Neural-network predictions for materials that may not exist (not calculations).

monoclinic magnesium strontium titanium fluoride MgSrTiF6 (Cc, no. 9) by ML-r²SCAN+U -> predicted bandgap 2.0 eV
monoclinic francium potassium vanadium oxide Fr3K2V15O40 (C2/m, no. 12) by ML-DFT-r2SCAN -> predicted bandgap 2.0 eV
monoclinic Al5ZnSi5NiAu12 (Cm, no. 8) by ML-DFT-r2SCAN -> predicted bandgap 0.0 eV
rhombohedral Rb5NaAcNbF14 (R3m, no. 160) by ML-DFT-r2SCAN -> predicted bandgap 4.0 eV
trigonal platinum titanium oxide PtTi2O6 (P-31m, no. 162) by ML-DFT-r2SCAN -> predicted bandgap 1.2 eV
orthorhombic Sr6Au2Al intermetallic (Fmmm, no. 69) by ML-r²SCAN+rVV10 -> predicted bandgap 0.0 eV
orthorhombic lanthanum gold silicide LaAuSi2 (Cmcm, no. 63) by ML-DFT-r2SCAN -> predicted bandgap 0.0 eV
monoclinic Be12Te8Se3S (P21/c, no. 14) by ML-r²SCANh -> predicted bandgap 3.0 eV